At the ML-r²SCAN level, the (0001) facet of Fe2GaLi14O5 in P63/mmc shows a work function Φ of 2.60 eV.
According to ML-r2SCAN+rVV10, the (105) surface of Zr2Sb in I4/mmm has a work function Φ of 3.75 eV.
At the ML-r²SCAN level, the (20-3) surface of Zr6Nb2N in C2/m shows a work function Φ of 3.76 eV.
At the ML-r²SCAN level, the (100) surface of KAu3Ga2 in Pnma shows a work function Φ of 3.16 eV.
According to ML-r²SCAN, the (111) facet of InLa4N in Cmcm has a work function Φ of 2.94 eV.
According to ML-r²SCAN, the (100) facet of VZrSi in Pnma has a work function Φ of 3.56 eV.
According to ML-r²SCAN, the (010) facet of MnTh3 in Cmcm has a work function Φ of 3.24 eV.
At the ML-r2SCAN+rVV10 level, the (100) facet of Fe2Si in Pbcm shows a work function Φ of 4.37 eV.